A machine-learned model estimated all of the following values to approximate the stated functional; they are not calculations or measurements. Some random noise has been added.

The ML-estimated r2SCAN data give the segregation energy (best interface site versus semiconductor bulk, negative values favour pile-up) for one Al atom in an interstitial position at the interface of La on SiGe(001) (remark: an idealized interface) as about -2.8 eV.
ML-estimated r2SCAN puts the segregation energy (final minus initial energy as the dopant leaves the semiconductor interior for the best interface site) for the Sn-on-Si substitution at the Si(110) face beneath a layer of GdSi (FeB type) (remark: an idealized interface) at about -1.0 eV.
With the ML-estimated r2SCAN functional, the minimum segregation energy (interface minus semiconductor interior, at the most favourable site) for Ca (fcc) on Si(001) with the Ti_i defect at the interface (remark: an idealized interface) works out to -0.7 eV.
For an interface between YSi and SiGe(110) containing an interstitial B atom (remark: an idealized interface), the dopant segregation energy (positive if the dopant prefers the semiconductor interior to every interface site) expected from ML-estimated r2SCAN is -1.59 eV.
Going by ML-estimated r2SCAN, the solute segregation energy (energy with the dopant at its preferred interface site less that with it in the semiconductor) for a single S atom replacing Ge at the Pt5Ga3/Ge(001) interface (remark: an idealized interface) should be -1.8 eV.
For a substitutional Be atom placed at the ErZn12-on-SiGe(110) interface (remark: an idealized interface), ML-estimated r2SCAN gives the solute segregation energy (energy with the dopant at its preferred interface site less that with it in the semiconductor) as -1.0 eV.
Modelling interstitial Cr at the plane of contact between ZrVSi (relaxed from COD 9008332) and Si(001) (remark: an idealized interface) with ML-estimated r2SCAN, one finds that the best-site segregation energy is about -2.3 eV.
Evaluating the interface segregation energy (lowest-energy interface site minus semiconductor bulk site) for the Cl_i defect at the plane of contact between VPd3 and SiGe(001) (remark: an idealized interface) with ML-estimated r2SCAN gives about -2.5 eV.
For interstitial Au where amorphous Lu0.8Nb0.2O1.7 meets Ge(001) (remark: an idealized interface; a learned potential made the glass), we find the ML-estimated r2SCAN interfacial dopant segregation energy to be about -1.1 eV.
The ML-estimated r2SCAN data give the energy of segregation (dopant at the optimal interface site minus dopant in the semiconductor) for an interface between amorphous Y0.6B0.4O1.5 and Si(001) containing the Ni_i defect (remark: an idealized interface; a learned potential made the glass) as -0.2 eV.
Next is Zr2Rh on Ge(111) with an interstitial Cu atom at the interface (remark: an idealized interface), where ML-estimated r2SCAN puts the best-site segregation energy (interface minus semiconductor interior) at -1.9 eV.
For As occupying one Ge site sitting between the Pt film and the Ge(110) surface (remark: an idealized interface), ML-estimated r2SCAN gives the segregation energy per atom (most stable interface position minus a position inside the semiconductor) as -0.9 eV.
At the ML-estimated r2SCAN level, the solute segregation energy (energy with the dopant at its preferred interface site less that with it in the semiconductor) for interstitial Hf in the interfacial region of NiZn/Si(001) (remark: an idealized interface) is about -3.19 eV.
Estimated minimum segregation energy (interface minus semiconductor interior, at the most favourable site) for a single Li interstitial at the buried interface of GdSi2-covered Si(110) (remark: an idealized interface) (ML-estimated r2SCAN): -0.5 eV.
Going by ML-estimated r2SCAN, the segregation energy (negative when the best interface site is more stable than a site inside the semiconductor) for the Al_i defect at the Si(111) face beneath a layer of Nb3Ge (A15) (remark: an idealized interface) should be about -2.8 eV.
Entry for one Zn atom in an interstitial position at the interface of Si(110) with an overlayer of Mg (hcp) (remark: an idealized interface): ML-estimated r2SCAN dopant segregation energy = -1.68 eV.
For B occupying one Si site at an interface site in the Sb/SiGe(001) stack (remark: an idealized interface), the ML-estimated r2SCAN segregation energy (dopant energy at the best interface site minus that inside the semiconductor) is about -0.7 eV.
